# Approximate values from a learned model for real and hypothetical materials

La2Pd2Al3 in C2/m, No. 12 by ML-r²SCAN (remark: without LO-TO splitting) → highest zone-center phonon frequency 303 cm-1
AgCrHfS4 in Cm, No. 8 by ML-r2SCAN+rVV10 (remark: without LO-TO splitting) → highest zone-center phonon frequency 366 cm-1
Ca3Ge3Mo2O12 in Ia-3d, No. 230 by ML-r2SCAN+U (remark: without LO-TO splitting) → highest zone-center phonon frequency 824 cm-1
Zn2InGaO5 in R3m by ML-PBEsol+U (remark: without LO-TO splitting) → highest zone-center phonon frequency 662 cm-1
PdSiS3 in C2/m, No. 12 by ML-r2SCAN+rVV10 (remark: without LO-TO splitting) → highest zone-center phonon frequency 568 cm-1
NbRuAs in F-43m, No. 216 by ML-r²SCAN (remark: without LO-TO splitting) → highest zone-center phonon frequency 241 cm-1
LiMoC2O4F2·2H2O in P21/c, No. 14 by ML-r2SCAN+rVV10 (remark: without LO-TO splitting) → highest zone-center phonon frequency 3458 cm-1
MgAl2Te4 in P-42m, No. 111 by ML-r2SCAN+rVV10 (remark: without LO-TO splitting) → highest zone-center phonon frequency 360 cm-1
GaPO3S in P1, No. 1 by ML-r²SCAN (remark: without LO-TO splitting) → highest zone-center phonon frequency 1122 cm-1
BaGa2O(PO4)2 in C2 by ML-r2SCAN+U (remark: without LO-TO splitting) → highest zone-center phonon frequency 1160 cm-1
Sr2C3 in Fdd2, No. 43 by ML-r²SCAN (remark: without LO-TO splitting) → highest zone-center phonon frequency 1707 cm-1
K2Sn(OH)6 in R-3 by ML-r²SCAN (remark: without LO-TO splitting) → highest zone-center phonon frequency 3639 cm-1